Estimated by a model fitted to DFT

- silicon, Sn on the Si sublattice as a nearest neighbour of interstitial Mn: surrogate HSE06 (remark: shallow levels aren't counted) +1/0 level, VBM-referenced 1.03 eV
- HfZrO4 (Pc), single Li atom replacing Zr adjacent to an interstitial Cu atom, an ordered alloy: ML-estimated HSE06 charge-neutral pair binding energy 6.71 eV
- α-quartz SiO2, nearest-neighbour configuration of Ca at a site normally held by Si and Cu at an interstitial site: ML-HSE06 (remark: shallow levels aren't counted) ε(+1/0) − E_V 2.42 eV
- tetragonal SnO, complex of Si replacing a Sn atom and a vacant Sn site: surrogate HSE06 binding energy of the 0 complex 0.5 eV
- Al2O3 (C2/m), Mo migration by the interstitial mechanism, θ-phase, charge +1: estimated HSE06 kinetic barrier to long-range diffusion 0.58 eV
- 3C-SiC, one Cl atom in place of a host Si atom with Ni at an interstitial site as its nearest neighbour: ML-estimated HSE06 binding energy (positive if they attract) (Cl_Si(+1) + Ni_i(0) → Cl_Si–Ni_i(+1)) 0.85 eV
- polar orthorhombic HfO2 (Pca21), nearest-neighbour pair of one Ca atom in place of a host Hf atom and a single N interstitial: surrogate HSE06 (remark: shallow levels aren't counted) +1/0 ionization level above the VBM 1.7 eV
- wurtzite GaN, cobalt interstitial beside silicon substituting for gallium: ML-estimated HSE06 (remark: shallow levels aren't counted) (+2/0) level measured from the valence band maximum 3.19 eV
- zinc-blende GaP, single Ba atom replacing Ga directly beside the Se-on-P substitution: estimated HSE06 binding energy (positive if they attract) (Ba_Ga(-1) + Se_P(+1) → Ba_Ga–Se_P(0)) 0.63 eV
- wurtzite BeO, +2 state of Pd atom at an interstitial site: ML-predicted r2SCAN kinetic barrier to long-range diffusion 1.39 eV
- β-Ga2O3 (C2/m), single Fe atom replacing Ga and Sb occupying one Ga site on neighbouring sites: ML-predicted HSE06 reaction energy gain for Fe_Ga(-1) + Sb_Ga(0) → Fe_Ga–Sb_Ga(-1) 0.09 eV
- rutile GeO2 (P42/mnm), W on Ge's site next to interstitial vanadium (V, which isn't a vacancy): ML-HSE06 (remark: shallow levels aren't counted) ε(+/0) − Ev 3.34 eV
- rutile SnO2, N on O's site next to interstitial F: surrogate HSE06 binding energy evaluated at mid-gap 0.25 eV
- tetragonal SrTiO3, N on the O sublattice in the first coordination shell of the Y_Sr substitutional defect: surrogate HSE06 (remark: shallow levels aren't counted) ε(+8/+6) above the valence band maximum 0.5 eV
- hexagonal La2O3 (P-3m1), Te on O's site next to a vacancy of O: surrogate HSE06 (remark: shallow levels aren't counted) E(+6/+4) − E_VBM 0.78 eV
- 2H-WS2 (P63/mmc), Ca on W's site next to Ca on W's site: ML-HSE06 equilibrium binding energy at the valence band's top 1.91 eV
- alpha-Ge, nearest-neighbor pair of an extra, interstitial fluorine atom and silver on the germanium site: ML-HSE06 complex binding energy with E_F at mid-gap 0.4 eV
- β-Si3N4 (P63/m), one Zr atom in place of a host Si atom directly beside a single B atom replacing Si: ML-predicted HSE06 (remark: shallow levels aren't counted) position of the 0/-1 level above the VBM 0.91 eV
- monoclinic ZrO2, Cl on the O site next to a Cu interstitial: estimated HSE06 E_B (neutral) 1.08 eV
- cubic diamond (C), nearest-neighbour configuration of B at a site normally held by C and substitutional Ga on the C site: ML-HSE06 binding energy (positive if they attract) (B_C(-1) + Ga_C(0) → B_C–Ga_C(-1)) 0.31 eV
- wurtzite ZnO, C_Zn-In_Zn complex: ML-estimated HSE06 binding energy (positive if they attract) (between neutral defects) 0.49 eV
- w-AlN, Ag_Al substitution next to substitutional Si on the N sublattice: surrogate HSE06 (remark: shallow levels aren't counted) transition level above valence band (+2/+1) 1.81 eV
- zinc-blende InP, Zn-on-In substitution in the first coordination shell of Nb on the In sublattice: surrogate HSE06 neutral complex dissociation energy 1.34 eV
- Si2N2O (Cmc21), single Ti atom replacing Si and Ag at a site normally held by Si on neighbouring sites: estimated HSE06 (remark: shallow levels aren't counted) transition level below conduction band (+1/0) 6.26 eV